Surrogate-model predictions

crystal	functional	remark	work of separation [J/m²]
AlP(111)A covered by AgCuS(001)	surrogate r2SCAN+rVV10	-	2.32
Pm-3m LaZn(110) on I4/mmm Gd2BiO2(103)	surrogate r2SCAN+rVV10	-	1.68
LiAlGe(110) covered by Ti$_{2}$Se(100)	surrogate r2SCAN+rVV10	this method failed a lab check: work of separation	1.83
P6/mmm YCu5(0001) on I4/mmm In(001)	surrogate r2SCAN+rVV10	-	2.27
Pt(001) in contact with FeSi-structured RhSi(110)	surrogate r2SCAN+rVV10	this method has passed no lab check, and failed one on pairs that react	4.09
Cu$_{2}$SiS$_{3}$(010) covered by TiAl(101)	surrogate r2SCAN+rVV10	this method failed a lab check: work of separation	2.1
Immm Nb3B4(001) on P63/mmc Sm(0001)	surrogate r2SCAN+rVV10	-	3.24
Ir(111) in contact with Sr-ended orthorhombic perovskite-structured SrHfO$_{3}$(101)	surrogate r2SCAN+rVV10	this method failed a lab check: a work of adhesion's change between two substrates	1.09
P63/mmc AuSn(0001) on Pnma TiB(001)	surrogate r2SCAN+rVV10	-	3.1
TaTe$_{2}$(20$\bar{1}$) covered by NbIr(101)	surrogate r2SCAN+rVV10	-	1.49
Ir(111) in contact with TiSi$_{2}$(111) (C54 type)	surrogate r2SCAN+rVV10	this method has passed no lab check, and failed one on pairs that react	4.18
Ce(001) in contact with TiSi-ended Mn5Si3-structured Ti$_{5}$Si$_{3}$(10$\bar{1}$1)	surrogate r2SCAN+rVV10	this method has passed no lab check, and failed one on pairs that react	2.91